Neural-network predictions for possibly hypothetical materials (not first-principles results)

monoclinic MoLuO4 (P2/c) by ML-DFT-r2SCAN => maximum local magnetic moment 0.44 μB
orthorhombic CeO2 (ceria) (Pca21) by ML-DFT-r2SCAN => maximum longitudinal piezoelectric modulus e 1.56 C m⁻²
tetragonal Co2Zr2CaO7 (I41/amd) by ML-r2SCAN+U => predicted hydrostatic deformation potential of the lowest direct gap (dE/d ln V) 2.85 eV
rhombohedral NaSrTeBr (R-3m) by ML-r2SCAN+rVV10 shifted to the HSE06 gap => RI at 589 nm (polarization ⊥ c) 2.10
trigonal RhTe2 (rhodium ditelluride) (P-3m1) by ML-r2SCAN+rVV10 => elastic constant C12 56 GPa
tetragonal SnSr4As4 (P42/nmc) by ML-DFT-HSE06 => predicted lowest direct bandgap including spin-orbit interaction 0.80 eV
orthorhombic AlHfB4 (Immm) by ML-DFT-r2SCAN => reflectivity (650 nm) 48.2 %
VMoF8 (P21) by ML-r2SCAN+U shifted to the HSE06 gap => νd 14.6
tetragonal Pt3Ir9Al12MgHf6 (P-4m2) by ML-DFT-r2SCAN (remark: probably metallic, and in good metals electrons carry most of the heat) => theoretical minimum κL 0.85 W/(m·K)
cubic Cu2Mg6Y24Si (Fd-3m) by ML-DFT-r2SCAN => visible light transmittance of a 10 nm film 30.8 %
monoclinic Mn2RbS4 (P2/m) by ML-DFT-r2SCAN => E_form (SOC) -0.99 eV atom⁻¹
monoclinic Al2Ag2TeO3 (C2) by ML-r2SCAN+rVV10 => P-wave velocity VP 4.61 km/s